# Estimates from a network trained on simulations for possibly hypothetical materials (not calculations)

GdSi deposited on AlGaSb₂(001) was studied in ML-r2SCAN meta-GGA, where its interface energy equals 0.1 J/m². Within ML-r2SCAN meta-GGA, Nb₂Ag₁₂Ge₁₅Au [P-3m1] is found to have a bulk modulus of 88 GPa. crystalline PbVN₂ deposited on HfO₂, interfacial oxygen 2 nm⁻² was studied in ML-r2SCAN meta-GGA (remark: a learned potential made the glass; this method failed a lab check), where its effective work function equals 4.5 eV. the Y₀.₆B₀.₄O₁.₅–GaN interface was studied in ML-r2SCAN with hybrid band edges (remark: a learned potential made the glass; this method failed a lab check), where its electron barrier equals 2.4 eV. thorium magnesium aluminum silicide (ThMgAl₄₄Si₁₄) [P4/m] was studied in ML-r2SCAN, quasi-harmonic to first order, where its mean linear thermal expansion at 300 K by r2SCAN equals 17 10⁻⁶/K. A ruthenium substitutional on calcium (Ru_Ca) in calcium hafnium zirconium nitride (Ca₃HfZr₂N₆) [C2/m] was studied in ML-HSE06 hybrid DFT (remark: further charges may be stable), where its transition level above valence band (+1/0) equals 1.0 eV. Within ML-r2SCAN+rVV10, without spin-orbit coupling, averaged at 300 K, over all directions, Ca₅Te₄Se [I-4] is found to have a mean hole mass of 2.0 mₑ. intermetallic Pt₂SnBi [Pmmn] was studied in ML-r2SCAN meta-GGA, where its shear modulus equals 35 GPa. Within ML-r2SCANh, a neutral oxygen vacancy defect (Vac_O) in Nb₂Se₂O₁₁ [C2/c] (under oxygen-rich conditions) is found to have a formation energy of 1.1 eV. PbZrHfBaO₆ [P-1] was studied in ML-r2SCAN, quasi-harmonic to first order, where its mean linear thermal expansion at 300 K by r2SCAN equals 7 10⁻⁶/K. Within ML-r2SCAN meta-GGA, the (10-14) SrPbB₂O₆ surface [R-3] is found to have a surface energy of 0.7 J/m². melt-quenched amorphous Si₀.₅₇Na₀.₂Ge₀.₁₃Al₀.₁Ox was studied in ML-r2SCAN+rVV10 (remark: a learned potential made the glass), where its formation energy equals -2.7 eV/atom. Within ML-r2SCAN meta-GGA, a neutral titanium vacancy defect (Vac_Ti) in calcium titanium tin oxide (Ca₂TiSnO₆) [P2₁/c] (under titanium-rich conditions) is found to have a formation energy of 15.9 eV. amorphous Si44B22Ca18La16 oxynitride with 42% N was studied in ML-r2SCAN+rVV10 (remark: a learned potential made the glass), where its density equals 3.4 g/cm³. MgIn2O4 [Cmcm] was studied in ML-r2SCAN+U and HSE06, where its static dielectric constant equals 21. Se vacancy in In7Se10 [R32] was studied in ML-DD-RSH-CAM (remark: further charges may be stable), where its transition level above valence band (0/-1) equals 2.1 eV.